# Predictions of a model fitted to DFT

| Crystal | Theory | Remark | Schottky barrier height for electrons [eV] |
|---|---|---|---|
| Fm-3m ZrN(100) on R-3m CdCN2(01-12) | ML-r2SCAN+rVV10 with HSE06 band edges | this method failed a lab check | 1.0 |